ordered CaMg0.5Zn0.5AsCl [P3m1, no. 156] | ML-r2SCAN | mh 0.85 mₑ
K2Y2ZrTe6 [C2/m, no. 12] | ML-r2SCAN+rVV10 | mh 0.41 mₑ
C5H6AgClBr4O6 [P-1, no. 2] | ML-r2SCAN+rVV10 | mh 6.4 mₑ
Be2Si8C9 [P-4m2, no. 115] | ML-r2SCAN | mh 0.72 mₑ
SrPdH6 [R-3m] | ML-r2SCAN | mh 0.48 mₑ
Ca6CoVN6 [R3, no. 146] | ML-r2SCAN | mh 9.4 mₑ
YAgSnSe3 [Cmcm, no. 63] | ML-r2SCAN+rVV10 | mh 0.66 mₑ
ordered Rb1.5K1.5Bi [P3m1, no. 156] | ML-r2SCAN+rVV10 | mh 3.3 mₑ
HgPuH2Cl8 [P-1, no. 2] | ML-r2SCAN+rVV10 | mh 6.3 mₑ
Y6MnSi2S14 [P3] | ML-r2SCAN | mh 7.4 mₑ
TiP2O6F2 [P-3, no. 147] | ML-r2SCAN+rVV10 | mh 4.5 mₑ
SrLiLaH4NF5 [P1] | ML-r2SCAN, averaged at 300 K, over all directions | avg. mh* 7.7 mₑ